Estimates, from a fitted model

compound | ML-estimated highest phonon frequency [meV]
DyTe2Ge2 = 26.8
C$_2$Li$_2$Pd = 242
cesium tantalum palladium carbide CsTaPdC$_2$ = 163
lutetium neodymium oxide Lu$_{1.9}$Nd$_{0.1}$O$_3$ = 79.6
rubidium silver bismuth chloride = 34.3
KLaTe$_2$O$_8$ = 98.4
Nd$_3$Mo$_3$ClO$_{13}$ = 113
cobalt nickel titanium fluoride Co$_{0.04}$Ni$_{0.96}$TiF$_6$ = 82.1
Ta$_{1.88}$P$_{0.12}$NiO$_6$ = 114
CBrO = 239
cerium erbium antimonide Ce$_3$ErSb$_3$ = 22.5
Ge$_{0.78}$Sn$_{0.22}$ (#227) = 34.5
P21/c NaTa0.71P0.29Cl6 = 57.9
Pd$_3$NbO$_5$F = 95.5
calcium titanium zirconium oxide CaTi$_{1.92}$Zr$_{0.08}$O$_6$ = 105
K$_9$Re$_3$B$_3$P$_{10}$ = 137
cadmium zinc selenide Cd$_{0.1}$Zn$_{0.9}$Se = 28.0
bismuth erbium oxide Bi$_{1.94}$Er$_{0.06}$O$_3$ = 78.2
ZrClO = 75.0
ZnTe$_3$P = 52.0
Pnma CsCdI3 = 19.4
CrAlP$_2$MoO$_{11}$ = 155
KTbP4O12 = 153
Zr5Al2Si = 50.9
cobalt nitride CoN$_6$ (#191) = 286
LuZn2O4 = 81.4
europium iridium rhodium oxide Eu$_2$Ir$_{1.96}$Rh$_{0.04}$O$_7$ = 82.7
SrH$_2$O$_2$ (#164) = 490
KSrAsO$_4$ = 108
zirconium germanide Zr$_5$Ge$_6$ (#65) = 33.8
CoAg(SO$_4$)$_2$ = 153
barium ruthenium carbide BaRuC$_2$ = 171